Surrogate-model predictions for real and hypothetical materials (not simulated directly).

## β-Al0.25In0.25Ga1.5O3–β-AlIn0.25Ga0.75O3 heterointerface, strained to β-Al0.5Ga1.5O3 (−201)
an ML model of a dielectric-dependent hybrid + SOC results
remark: this method failed a lab check
conduction-band offset (β-AlIn0.25Ga0.75O3 minus β-Al0.25In0.25Ga1.5O3): 0.53 eV

## Cs2K11Ag2P5 [P63/mmc], neutral Ag vacancy, Ag-rich
ML-r2SCAN+rVV10 results
energy of formation: 1.26 eV

## orthorhombic SrSmFe3O7 [Cmm2]
ML-r2SCAN, quasi-harmonic to first order results
direction-averaged linear expansion coefficient αL(300 K) computed with the r2SCAN functional: 8.3 ppm/°C

## monoclinic Ac4SnO8(110) surface [C2/m]
ML-r2SCAN+U+rVV10 results
IP: 4.17 eV